Surrogate-model predictions

Crystal & Theory & Remark & Result \\
\hline
P-31c Ti3O(0001) on P42/mnm TaO2(100) & estimated r2SCAN+rVV10 & - & ideal work of separation (W$_{sep}$) 4.4 J m⁻² \\
Ti(0001) on ZrSi(111) (FeB structure) & estimated r2SCAN+rVV10 & this method has passed no lab check, and failed one on pairs that react & separation work 4 J m⁻² \\
cubic K$_{2}$O (111)/rhombohedral BaTiO$_{3}$ (11$\bar{2}$0) interface & estimated r2SCAN+rVV10 & - & ideal work of separation (W$_{sep}$) 0.4 J m⁻² \\
Cmcm TaB(111) on P-62m TaN(10-10) & estimated r2SCAN+rVV10 & - & ideal work of separation (W$_{sep}$) 4.4 J m⁻² \\